Estimates, from a fitted model

compound | ML-estimated elastic constant C44 [GPa]
tetragonal FeHF (P4/nmm): 30
Nb₀.₅₉Ti₀.₄₁: 23
TeF₆: 5.7
Fe₀.₇₁Mn₀.₂₉: 130
Li0.91Fe0.09: 9
H2Mg0.99Mn0.01O2: 22
Co3Ga0.8Ge0.2: 78
TbNi₂B₂N: 77
trigonal Mn₀.₀₂₄₄Te₂Rh₁.₁₉₅₆ (P-3m1): 34
Gd₃Al₂: 35
KCaF₃: 21
As2Te2.25S0.75: 22
cubic Ni₀.₈₉Pd₀.₁₁ (Fm-3m): 120
cubic NbTiBa₀.₉Sr₀.₁ (Im-3m): 9
Cl₄MgRb₂: 7.6
SnBe₂O₄: 100